Predictions of a model fitted to DFT for materials that may not exist.

a-Si0.93Te0.07O0.819N0.787 by ML-r²SCAN with HSE06's shift (remark: a learned potential made the glass; this method failed a lab check) -> estimated Tauc gap 4.26 eV
GeFe2In in I4/mmm by ML-r²SCAN -> estimated band-gap energy 0.00 eV